Machine-learning estimates for known or invented materials.

Ta3Cr8Al [P3m1] was studied in ML-r2SCAN meta-GGA, where its permittivity at 633 nm (ε2) equals 36.2. La5SnTe4 [Cmcm] was studied in ML-r2SCAN+rVV10, where its permittivity at 633 nm (ε2) equals 7.2.